1. La8CdCu3Ge4 (space group P-1): ML-r2SCAN σ_abs/V for a small spherical nanoparticle in water at λ = 700–1350 nm 5.7 μm²/μm³